crystal  space group  system  theory  remark  result
amorphous Sn44In30Ga26 oxide  -  -  ML-DFT-r2SCAN  a learned potential made the glass  static relative permittivity εr 14.5
amorphous Si0.74N0.15H0.11 (2.283 g/cm3)  -  -  ML-r²SCAN+rVV10  a learned potential made the glass  tensile modulus 112 GPa
amorphous Al2O3-ZrO2-TiO2-SrO (25.8 mol% ZrO2, 12.1 mol% TiO2 and 10.6 mol% SrO, balance Al2O3)  -  -  ML-r²SCAN+rVV10  a learned potential made the glass  density 3.78 g/cc
HfH2/diamond(110)  -  -  ML-r²SCAN with HSE06 band edges  this method failed a lab check  Schottky barrier height for electrons 4.42 eV
TiVF6  R-3  -  ML-r²SCAN+U  -  E_f -3.39 eV/atom
CdZn2Se3  #43  zinc self-interstitial (Zn_i)  ML-DD-RSH-CAM  further charges may be stable  charge-state transition level (0/1−) referenced to the VBM 2.85 eV
hexagonal MoTe2(0001) grown on hexagonal CaAgAs(10-10), fit 2  -  -  ML-r²SCAN+rVV10 with HSE06 band edges  -  valence band step from CaAgAs to MoTe2 -1.17 eV
La2Zr2O7  Fd-3m  Hf on Zr's site, in the growth that favours it most  ML-r²SCAN with HSE06 band edges  further charges may be stable  formation energy ΔEf with the Fermi level at the center of the bandgap -0.15 eV
Ti6Rh7Ta16  #225  (111) slab  ML-DFT-r2SCAN  -  γ_surf 2.52 J/m²
Sb2As4Pb6O21  Cm  -  ML-DFT-HSE06  -  high-frequency dielectric constant ε∞ 4.13
MnRhIr3  I-43m  -  ML-DFT-r2SCAN  -  modulus of rigidity (G) 154 GPa
SrMgTi3ZnO9  I-4m2  -  ML-DFT-HSE06  -  high-frequency dielectric constant ε∞ 4.55
Hf2Au/InGaP2(001)  -  -  ML-r²SCAN with HSE06 band edges  this method failed a lab check  Schottky barrier height for electrons 0.66 eV
amorphous Ir60Si28Zn12 oxide  -  -  ML-r²SCAN+rVV10  a learned potential made the glass  density 6.49 g/cc
Li4ZrS4  C2/m  -  ML-DFT-HSE06  -  high-frequency dielectric constant ε∞ 5.06
BeSiAsP  #25  temperature: 300  ML-DFT-r2SCAN  -  isotope-pure κph at T = 300 K, averaged over directions (BTE, r2SCAN) 126 W m-1 K-1
SnGe (75% Ge)/Ge, pseudomorphic on Si0.25Ge0.75(001)  -  -  ML-HSE06 + SOC  this method failed a lab check  valence band step from Ge to Sn0.25Ge0.75 0.22 eV
HfZrSbP  #164  -  ML-DFT-r2SCAN  -  bulk modulus B 123 GPa
Pb2PdI6  P1  at 300 K  ML-r²SCAN+rVV10  -  kL (no isotope scattering) 0.35 W m-1 K-1
Fddd TiSi2(001) on P-3m1 Ba5Ta4O15(0001)  -  -  ML-r²SCAN+rVV10  this method failed a lab check  separation work 0.82 J/m²
Sc(0001)/1L-SnS2 contact  -  -  ML-r²SCAN+rVV10  -  rigid work of separation 8.99 J/m²
Ca2IrIn8  P4/mmm  -  ML-DFT-r2SCAN  -  electron-phonon resistivity at 300 K 18.2 micro-ohm cm
TaGe2/3C-SiC(001)  -  -  ML-DFT-r2SCAN  -  specific interfacial energy 2.27 J/m²
BaAgTeF  #129  -  ML-r²SCAN+rVV10  -  predicted band-gap energy 2.05 eV
MnGaAlTe4  #2  -  ML-r²SCAN+rVV10  -  hole effective mass mh* 0.89 m₀
In0.1875Al0.125Ga0.6875As0.625P0.375/In0.125Al0.8125Ga0.0625P, pseudomorphic on Al0.75Ga0.25As(001)  -  -  ML-HSE06 + SOC  this method failed a lab check  conduction band step from In0.1875Al0.125Ga0.6875As0.625P0.375 to In0.125Al0.8125Ga0.0625P -0.28 eV
Zr6Zn23C  #225  -  ML-DFT-r2SCAN  -  predicted band-gap energy 0.00 eV
strontium orthogermanate (Sr2GeO4)  #227  -  ML-r²SCAN+rVV10  -  conduction-band effective mass 0.37 m₀
Ho10SbAs8P  #12  -  ML-DFT-HSE06  4f levels left out  predicted band-gap energy 0.00 eV
Ag3AsSe4  #215  neutral silver vacancy (V_Ag), Ag-rich  ML-r²SCAN+rVV10  -  formation enthalpy 0.37 eV
Fe(110) on top of Y2SiO5(001) (X2 oxyorthosilicate structure)  -  -  ML-r²SCAN+rVV10  this method failed a lab check  ideal work of separation (W_sep) 1.30 J/m²
Ca2ZrTiO6  #14  -  ML-r²SCANh  without LO-TO splitting  ω_max(Γ) 800 1/cm